Learned estimates of DFT results for known or invented materials (not first-principles results).

## Tl3FeSi2Sb2Se4O18 (P-3m1, no. 164)
ML-r2SCAN shifted to the HSE06 gap results
refractive index n in the crystallographic c direction at λ = 589 nm: 1.96

## Mn3BPF11 (Cm, no. 8)
ML-r2SCAN+U results
estimated direct-gap volume deformation potential a_V: 0.14 eV

## Hg3PuSe2Cl6 (C2/m, no. 12)
ML-r2SCAN+rVV10 results
conduction-band density-of-states effective mass: 11.3 m0

## Sr2InAsS5 (Cmc21, no. 36)
ML-r2SCAN shifted to the HSE06 gap + spin-orbit coupling results
long-wavelength refractive-index anisotropy: 0.29

## BaCa2La9Ir3 (P4mm, no. 99)
ML-DFT (r2SCAN) results
imaginary part of the interband dielectric function at 1.25 eV: 27.7

## cubic VN(100)/cubic K2Te(111) stack
ML-r2SCAN+rVV10 with HSE06 band edges results
remark: this method failed a lab check
p-type SBH: 1.52 eV

## NdAl3Ga3N7 (Cm, no. 8)
ML-DFT (r2SCAN) results
vibrational free energy F_vib at T = 600 K: -11 meV per atom

## Sr2Ga6O11 (Pnnm, no. 58), interstitial Ga (Ga_i), at the allowed chemical potentials that minimize its formation energy
ML-r2SCAN with HSE06 band edges results
remark: further charges may be stable
energy of formation for net charge -1 with the electron chemical potential at the VBM: 7.73 eV

## Sr3Ca2Rb2As4 (P-3m1, no. 164), Rb monovacancy (VRb)
ML-hybrid DFT (HSE06) results
remark: further charges may be stable
(0/-1) defect level below the bottom of the conduction band: 1.48 eV

## Rb9Fe2O8 (P-43m)
ML-r2SCAN+U results
spin polarization at E_F: 93 %

## La2PdFeSn4 (Amm2, no. 38)
ML-DFT (r2SCAN) results
elastic constant C66: 39.4 GPa

## MgFe4Zn8 (P3m1, no. 156)
ML-DFT (r2SCAN) results
imaginary part of the interband dielectric function at 1.5 eV: 27.7

## Nb4AlN2 (Cmcm, no. 63)
ML-DFT (r2SCAN) results
plasma frequency along the direction where it is highest: 4.33 eV

## Sr2Ag3ZnSn4 (P-4m2, no. 115)
ML-DFT (r2SCAN) results
theoretical density: 6.87 g cm⁻³

## Li2CuNbS4 (I-4, no. 82), S monovacancy (VS), at the allowed chemical potentials that minimize its formation energy
ML-r2SCAN+rVV10 with HSE06 band edges results
remark: further charges may be stable
energy of formation for net charge +1 with the electron chemical potential at the VBM: 2.16 eV

## Sr4Zn3Si (P63/mmc, no. 194)
ML-DFT (r2SCAN) results
universal elastic anisotropy (A_U): 0.31